Estimates for ideal, clean interfaces

YGe(111)/MgSb2O6(101) by surrogate r²SCAN+rVV10 (remark: this method failed a lab check: work of separation) -> separation work 2.3 J m⁻²
Hf5Ge3(10-10)/ZrMo2(110) by surrogate r²SCAN+rVV10 -> separation work 5.6 J m⁻²
Y5Ge3(0001)/AuSn(0001) by surrogate r²SCAN+rVV10 -> separation work 3.2 J m⁻²
hexagonal Co(0001)/NaN3(11-20) by surrogate r²SCAN+rVV10 (remark: this method failed a lab check: work of separation) -> separation work 0.5 J m⁻²
ScRh3(111)/Lu(0001) by surrogate r²SCAN+rVV10 -> separation work 4.2 J m⁻²
ZrW2(100)/cubic La(100) by surrogate r²SCAN+rVV10 -> separation work 3.3 J m⁻²
Nb3Te4(10-10)/TiRe(110) by surrogate r²SCAN+rVV10 -> separation work 2.4 J m⁻²
Y2C3(100)/YSe(100) by surrogate r²SCAN+rVV10 -> separation work 1.3 J m⁻²